Q: What does ML-DFT-r2SCAN give for amorphous Fe72Pt18Hf10 (remark: a learned potential made the glass)?
A: The formation energy is -0.09 eV/atom.

Task: estimate the ML-r2SCAN+rVV10 result for amorphous Ba61Ga15In15Sn9 oxide (remark: a learned potential made the glass).
Answer: formation energy -2.53 eV/atom

Q: What does ML-r2SCAN+rVV10 give for silicon-phosphorus-tellurium-selenium glass (13 at.% Si, 11 at.% P, 5 at.% Te and 71 at.% Se) (remark: a learned potential made the glass)?
A: The formation energy is -0.12 eV/atom.

Task: estimate the ML-r2SCAN+rVV10 result for amorphous Zr91Al9 oxynitride with 14% N (remark: a learned potential made the glass).
Answer: formation energy -3.32 eV/atom